Approximate values: calculated results with some random noise added.

The approximate DFT-HSE06 result for the transition level below conduction band (-3/-4) of a complex of an Al vacancy and a Zn substitutional on Al in α-Al2O3 (R-3c) (remark: Zn_Al–v_Al(-4) may not be converged; Zn_Al–v_Al can rearrange into a lower defect) is 5.31 eV.
Modelling a complex of a C substitutional on N and an Al substitutional on Si in β-N4Si3 with approximate DFT-r2SCAN, one finds that the lowest energy found relative to the nearest pair (charge -2, 3.3 Å apart) is about -1.1 eV.
Our approximate r²SCAN (Ansatz, on VASP's structure) estimate of the shift of the electron barrier for P substituting for Si in plane 5 (site 4, 4 Si neighbors) at the a-Ti0.50Si0.50/Si interface, sample 14 is -0.68 eV.
For reference, the approximate HSE06 (Ansatz, on a learned potential's structure, coarse mesh) segregation energy per defect for a Σ5(210) grain boundary in Cu with C in hole 3, in a 2-fold cell is -0.7 eV.
For a complex of a Ga vacancy and a S substitutional on N in wurtzite GaN (P6_3mc) (remark: S_N–v_Ga can rearrange into a lower defect), the approximate DFT-r2SCAN lowest energy found relative to the nearest pair (charge -2, 3.23 Å apart) is about 1.69 eV.
Result for Se in place of N at the interface of In0.25Ga0.75N on GaN(0001) (0.95×10¹⁴ per cm²), approximate DFT-r2SCAN level, segregation energy (from the interior of GaN): -0.81 eV.
The approximate DFT-HSE06 result for the partition energy (inside Al0.25Ga0.75As less inside GaAs) of N in place of As at the interface of Al0.25Ga0.75As on GaAs(001) (1.56×10¹⁴ per cm²) is -0.4 eV.
The approximate DFT-r2SCAN binding energy (positive if they attract) (Ga_Sn(-1) + Zn_Sn(-2) → Ga_Sn–Zn_Sn(-3)) for a complex of a Zn substitutional on Sn and a Ga substitutional on Sn in rutile O2Sn (P4_2/mnm) is -0.65 eV.
For Cmc2_1 Ag5SbS4(110) with a P6_3/mmc MnTe(0001) overlayer, approximate r²SCAN+rVV10 gives the work of separation as 1.1 J/m².
For the migration barrier (in all three dimensions) of migration of the As interstitial in zinc-blende TeZn (q=+1), approximate DFT-HSE06 yields about 0.40 eV.
The predicted lowest energy found relative to the nearest pair (charge 0, 4.42 Å apart) for a complex of a Ta substitutional on Hf and a N substitutional on O in ferroelectric orthorhombic HfO2, using approximate DFT-r2SCAN, is 0.38 eV.
The approximate DFT-HSE06 number for the binding energy (positive if they attract) (Fermi level at the conduction band's bottom) of a complex of a Zr substitutional on Ga and a Sn substitutional on Ga in monoclinic Ga2O3 is about -0.30 eV.
